Sn3Al8GeO20 (space group C2, #5)
functional: ML-HSE06
electronic permittivity: 3.18

rubidium cesium erbium chloride (RbCs2ErCl6) (space group P312, #149)
functional: ML-HSE06, on the structure from r²SCAN+rVV10
electronic permittivity in HSE06: 2.41